# Surrogate-model predictions

Cs2In6Ge3Te14 (P-3m1) / ML-r²SCAN+rVV10 / bulk modulus: 18.9 GPa
Cu2Th6O13 (C2/m) / ML-DFT-r2SCAN / bulk modulus: 156 GPa
AgCu3Ru2O6 (Pmna) / ML-DFT-r2SCAN / bulk modulus: 156 GPa
Mg3AgPd4Au8 (P4/mmm) / ML-DFT-r2SCAN / bulk modulus: 138 GPa
Cr2W3O12 (R-3) / ML-r²SCAN+U / bulk modulus: 33.9 GPa
Mn3Co5Bi6As4 (P-1) / ML-DFT-r2SCAN / bulk modulus: 71 GPa
Sc3Bi2SbIr3O18 (P4/m) / ML-DFT-r2SCAN / bulk modulus: 174 GPa
Sr10Ga15Pt12Au8 (Cmme) / ML-DFT-r2SCAN / bulk modulus: 91 GPa